Estimates, from a fitted model

Table. ML-estimated specific electrical resistance [μΩ cm].
As<sub>2</sub>Ru<sub>2</sub>Ta, 170
FeW1.631Si0.699, 130
La<sub>2</sub>Zn<sub>15.64</sub>Hg<sub>1.36</sub> (R-3m), 34
Sc3Sb2, 170
GaNb<sub>2</sub>, 73
Cu3Ge4 (C2/m), 20
Cd<sub>2</sub>Re<sub>1.88</sub>Ru<sub>0.12</sub>O<sub>7</sub>, 400
AlPd<sub>2</sub>Yb, 28
CeGaAu2, 69
BiP, 130
BrMo<sub>5</sub>, 69
ScV<sub>6</sub>Si<sub>0.3</sub>Sn<sub>5.7</sub>, 140
Pd<sub>8</sub>Sn<sub>3</sub>, 29
Sc5Te5Si, 80
AlBa<sub>3</sub>Na<sub>5</sub> (P6<sub>3</sub>/mcm), 90
PTe<sub>2</sub>Zr<sub>2</sub>, 80